Surrogate-model predictions

1. 4H-SiC, Sc on C's site next to Sn on C's site: estimated HSE06 (remark: shallow levels aren't counted) +1/0 thermodynamic level (from VBM) 1.55 eV